Estimates, from a fitted model

# ML-estimated index of refraction
Cs0.06K0.94I 1.7
P5MnH20NO22 1.5
AgSc(SiO3)2 1.8
GdDyO3 2.0
KAlZrO4 1.8
RbCoBr1.2Cl1.8 1.7
CsGdO2 1.9
MgClF 1.6
RbAuH0.8F3.2 1.6
Fe0.23B0.69O (Fm-3m, #225) 1.9
AlVO4 2.0
Al3Zn2Ge3H3O14 1.7
Ce0.95Nd0.05O1.95 (Fm-3m, #225) 2.4
Ca3Ga2Ge3Se0.02O11.98 (Ia-3d, #230) 1.8
Mg0.147Co0.343Fe0.483Ti0.027O 2.3
Cs2BiAs5O15 1.8
LiCdAs 3.4
Eu3Bi8B2Cl3O18 2.2
Pb0.4416Ca0.1104Cd0.273Sr0.175F2 (Fm-3m, #225) 1.6
MgAlSiO4(OH) 1.7
(CH4)2PdCl4 1.7
LaTm3B4S12 2.5
MgSO3 (P21/m, #11) 1.6
Li2H2S0.96Te0.04O5 1.5
TlP 3.5
CrH2BaO2Cl3 1.8
Ba2TiAuClO5 2.1
Ca3Ga2MgO15Si4 1.7
NaCrGe0.75Si1.25O6 1.8
Sn2TiS4 3.5
Ca2.9Cd0.1Be2Si3H2O12 1.7
Be3Al2Ge6O18 1.7